Output of a DFT surrogate for materials that may not exist (not simulated directly)

BaCa2Si3O9 (P-1), La on Ba's site, in the growth that favours it most
functional: ML-r2SCAN with HSE06 band edges
remark: further charges may be stable
formation energy with Fermi level in mid gap: -0.6 eV

ordered HgTe₀.₇₅Se₀.₂₅ (Pmm2)
functional: ML-HSE06+D3
predicted band gap: 0.0 eV

(Ga,Ce)O_x-inserted amorphous SiO₂/HfO₂ (inserted cations: 50% Ga, 50% Ce)
functional: ML-r²SCAN
remark: a learned potential made the glass; this method failed a lab check; the HfO2 is largely crystalline
threshold shift: -0.28 V

O8 Pd1 Re2 (I4̄), temperature: 300
functional: ML-r²SCAN
mean lattice thermal conductivity with one isotope of each element at 300 K by the Boltzmann equation in r2SCAN: 1.7 W/(m K)

ScRuSi2 (Fdd2)
functional: ML-r²SCAN
formation energy: -0.8 eV/atom

non-crystalline Si₀.₄₄Al₀.₃₇Mg₀.₁₄Ta₀.₀₅O₁.₇
functional: an ML model of a learned potential
density: 2.8 g/cm³

Al3 B1 Hf1 (Pm3̄m), (110) slab
functional: ML-r²SCAN
surface energy: 1.2 J/m2

Ag1 Ca4 Ni1 (I4mm), (112) slab
functional: ML-r²SCAN
work function: 2.8 eV

Ni (111)/Mo₂C (110) (ζ-Fe2N structure) interface
functional: ML-r2SCAN+rVV10
remark: this method failed a lab check
work of separation: 4.2 J/m²

Ge2 La1 Zn2 (I4/mmm)
functional: ML-r²SCAN
shear modulus: 25 GPa

In0.6875Al0.3125As/In0.625Ga0.375As on InAs(001)
functional: ML-HSE06 with spin–orbit coupling
remark: this method failed a lab check
electron barrier from the first layer into the second: -0.4 eV

amorphous Ga24Se47Si29
functional: ML-r2SCAN+rVV10
remark: a learned potential made the glass
density: 4.0 g/cm³